# ML estimates (not first-principles results)

- Zr2CrZn3(11-23) slab (R-3m, no. 166): ML-r2SCAN surface formation energy 1.78 J/m^2
- Ca3Ag3Cr8(010) slab (Immm, no. 71): ML-r²SCAN+rVV10 surface formation energy 1.37 J/m^2
- CaAuGe3 (Cmmm, no. 65): ML-r2SCAN plasma energy 4.42 eV
- PbSnS2 (P2_1/m, no. 11): ML-r²SCAN+rVV10 predicted VBM–CBM gap 1.00 eV